β-Ga$_{2}$O$_{3}$/β-In$_{0.5}$Al$_{1.5}$O$_{3}$ heterojunction, (010) orientation, at the in-plane lattice constant of β-Al$_{1.5}$Ga$_{0.5}$O$_{3}$
functional: an ML model of a dielectric-dependent hybrid+SOC
remark: this method failed a lab check
conduction band discontinuity ΔE$_{c}$ (positive if higher in β-Al$_{1.5}$In$_{0.5}$O$_{3}$): 0.76 eV

orthorhombic YNb$_{2}$Ga$_{4}$ (space group Immm)
functional: ML-r²SCAN
shear modulus: 75 GPa